Surrogate-model predictions

wurtzite ZnO, nearest-neighbour configuration of Sn occupying one Zn site and P at a site normally held by O by surrogate HSE06 (remark: shallow levels aren't counted) → +2/+1 level relative to the VBM 0.36 eV
wurtzite AlN, O interstitial beside a B_Al substitution by ML-estimated HSE06 (remark: shallow levels aren't counted) → 0/-2 thermodynamic level (from VBM) 3.42 eV
α-GaN, B replacing Ga paired with the vanadium interstitial by ML-predicted HSE06 → binding energy (positive means attraction) for B_Ga^{0} + vanadium_i^{0} ⇌ (B_Ga-vanadium_i)^{0} 1.29 eV
hexagonal La2O3, nearest-neighbour configuration of Ni at an interstitial site and P at a site normally held by O by ML-estimated HSE06 → binding energy (Fermi level at mid-gap) 0.92 eV
2H-WSe2 (P63/mmc), interstitial F beside Sc at a W site by ML-HSE06 (remark: shallow levels aren't counted) → position of the -2/-3 level above the VBM 1.13 eV
β-Si3N4, extra Si atom between lattice sites as a nearest neighbour of substitutional Zn on the Si site by estimated HSE06 (remark: shallow levels aren't counted) → 0/-1 thermodynamic level (from VBM) 4.47 eV
bixbyite In2O3 (Ia-3), Be interstitial beside Al replacing an In atom by surrogate HSE06 → stabilization energy of the pair in Al_In(0) + Be_i(+2) → Al_In–Be_i(+2) 0.43 eV
monoclinic HfO2, single Co interstitial in the first coordination shell of the Be_i defect by surrogate HSE06 (remark: shallow levels aren't counted) → +3/+2 level below the conduction band minimum 2.06 eV
crystalline InGaZnO4, with Ga and Zn ordered in rows, extra, interstitial Cr atom beside Ge substituting for Ga by ML-predicted HSE06 (remark: shallow levels aren't counted) → +2/+1 charge-state transition energy above the VBM 2.34 eV
α-Al2O3, Zr_Al-F_i pair by ML-estimated HSE06 → binding energy (positive if they attract) (between neutral defects) 5.47 eV
GaP (F-43m), W migration by the interstitial mechanism, zinc-blende, charge 0 by ML-estimated r2SCAN → migration barrier 1.17 eV
monoclinic ZrO2, complex of the Co_i defect and Te on the O sublattice at nearest-neighbour separation by ML-HSE06 → energy gain upon Te_O(0) + Co_i(+1) → Te_O–Co_i(+1) 0.48 eV
bulk 2H-WS2, Re substituting for W paired with the Ca_W substitutional defect at nearest-neighbour distance by surrogate HSE06 (remark: shallow levels aren't counted) → charge transition level (0/-1) below the conduction band minimum 1.3 eV
c-Si, Zn occupying one Si site next to Sb occupying one Si site by ML-estimated HSE06 → energy released by the reaction Sb_Si(+1) + Zn_Si(-1) → Sb_Si–Zn_Si(0) 0.87 eV
β-Ga2O3 (C2/m), Ti_Ga-Li_i pair by ML-predicted HSE06 → complex binding energy for total charge +1 0.03 eV
3C-SiC, -1 state of the Au interstitial by ML-estimated r2SCAN → rate-limiting migration barrier 1.96 eV
diamond-cubic Ge (Fd-3m), 1NN complex of substitutional Al on the Ge site with Lu substituting for Ge by estimated HSE06 → complex binding energy, Al_Ge(-1) + Lu_Ge(-1) → Al_Ge–Lu_Ge(-2) -0.52 eV
fluorite CeO2, Ag on Ce's site next to interstitial Na by surrogate HSE06 → stabilization energy of the pair in Ag_Ce(0) + Na_i(+1) → Ag_Ce–Na_i(+1) 0.69 eV
Hf0.5Zr0.5O2 in hafnia's polar orthorhombic form, with Hf and Zr in alternate (001) planes, Te_O substitution next to a H_i interstitial by ML-HSE06 → binding energy (positive if they attract) (Te_O(+2) + H_i(+1) → Te_O–H_i(+3)) 0.09 eV
rutile GeO2, Cr on interstitial sites with charge +2 by ML-r2SCAN → migration energy 0.88 eV
orthorhombic Si2N2O, 1NN complex of a single N atom replacing O with the K-on-Si substitution by estimated HSE06 → defect-pair binding energy for K_Si(-2) + N_O(-1) → K_Si–N_O(-3) -0.58 eV
cubic GaAs, single N atom replacing As paired with Al occupying one Ga site at nearest-neighbour distance by surrogate HSE06 → binding energy of the 0 complex 0.27 eV
bixbyite Y2O3, nearest-neighbor pair of a F atom occupying an O site and Be substituting for Y by ML-HSE06 (remark: shallow levels aren't counted) → thermodynamic charge transition level (0/-1) from the valence band 5.22 eV
SiO2, Te interstitial carrying total charge -2, α-quartz by ML-r2SCAN → migration barrier 0.6 eV
Sc2O3, interstitial Mn atom with charge +1, bixbyite by ML-predicted r2SCAN → diffusion barrier 1.04 eV
TaN, Ag_N with a neighbouring V_N, WC-type by estimated r2SCAN → activation energy for migration 4.76 eV
ZrSiO4 (I41/amd), single Mn atom replacing Zr and P occupying one O site on neighbouring sites by ML-predicted HSE06 → energy gain upon Mn_Zr(0) + P_O(+1) → Mn_Zr–P_O(+1) 2.1 eV
bcc Mo, vacancy-mediated Sb_Mo (V_Mo partner) by ML-predicted r2SCAN → migration barrier 1.66 eV